The numbers that follow are not calculations or measurements: all are machine-learned estimates of what the specified method would give. Some random noise has been added.

Evaluating the interface segregation energy for the Te-on-Si substitution sitting between the YNi film and the Si(001) surface (remark: an idealized interface) with ML-r2SCAN gives about -1.7 eV.
The segregation energy (minimum dopant energy over interface sites minus its energy within the semiconductor) for the Ta interstitial at the Nb3Ir/Si(111) interface (remark: an idealized interface), according to ML-r2SCAN, is -2.9 eV.
In the case of Nb3Ge on SiGe(110) with the Co_i defect at the interface (remark: an idealized interface), the segregation energy (energy change on moving the dopant from inside the semiconductor to its most stable interface site) from ML-r2SCAN is -2.44 eV.
The ML-r2SCAN value of the dopant segregation energy for a single C atom replacing Si at the Si(110) face beneath a layer of NiB (remark: an idealized interface) is -0.7 eV.
Next is substitutional Mg at the buried interface of VSi2 (CrSi2 type)-covered SiGe(001) (remark: an idealized interface), where ML-r2SCAN puts the energy of segregation (dopant at the optimal interface site minus dopant in the semiconductor) at about -1.5 eV.
[ML-r2SCAN] The bulk-to-interface transfer energy (dopant energy at the best interface site minus that in the semiconductor) for a single As atom replacing Si located at the Si(111)/ZrC (rock salt) boundary (remark: an idealized interface) is about -0.6 eV.
For a single vanadium interstitial placed at the LaSi2-on-SiGe(001) interface (remark: an idealized interface), we find the ML-r2SCAN dopant segregation energy (best interface site relative to the semiconductor interior, negative if the interface is preferred) to be about -1.2 eV.
Note that the ML-r2SCAN minimum segregation energy (interface minus semiconductor interior, at the most favourable site) for an interstitial H atom where Y5Ge3 meets Si(111) (remark: an idealized interface) is -1.27 eV.
With the ML-r2SCAN functional, the bulk-to-interface segregation energy for an interstitial Pd atom placed at the amorphous Al0.6Hf0.4O1.7-on-SiGe(001) interface (remark: an idealized interface; a learned potential made the glass) works out to about -0.1 eV.
The ML-r2SCAN prediction for the segregation energy per dopant atom of the Ti interstitial where Ga meets Ge(001) (remark: an idealized interface) is -2.7 eV.
As for the amorphous Al0.9Mg0.1O1.45/SiGe(001) interface with a single Mg atom replacing Si (remark: an idealized interface; a learned potential made the glass), the solute segregation energy (energy with the dopant at its preferred interface site less that with it in the semiconductor) with ML-r2SCAN comes out at about -0.93 eV.
For the segregation energy per atom (most stable interface position minus a position inside the semiconductor) of the C_i defect at the junction of HfMo2 (relaxed from COD 1522747) and Si(110) (remark: an idealized interface), ML-r2SCAN yields -2.8 eV.
For interstitial Au at the SrSi (relaxed from COD 1538529)/Ge(001) interface (remark: an idealized interface), ML-r2SCAN gives the interface segregation energy (referenced to the dopant inside the semiconductor, negative if the best interface site attracts it) as -3.8 eV.
Here the segregation energy for a single N interstitial at the interface between Nb3Rh (relaxed from COD 1538197) and Si(001) (remark: an idealized interface) is given by ML-r2SCAN as -1.8 eV.
With exchange and correlation described by ML-r2SCAN, the dopant segregation energy (positive if the dopant prefers the semiconductor interior to every interface site) for the TaN/Si(111) heterointerface hosting an interstitial Zr atom (remark: an idealized interface) is -2.69 eV.
